Task: estimate the ML model of a dielectric-dependent hybrid+SOC result for the Na0.5Ag0.5NbO3/BaZr0.5Ti0.5O3 heterojunction, (001) orientation, at the in-plane lattice constant of BaSnO3 (remark: this method failed a lab check).
Answer: E_v(Na0.5Ag0.5NbO3) - E_v(BaZr0.5Ti0.5O3) 0.58 eV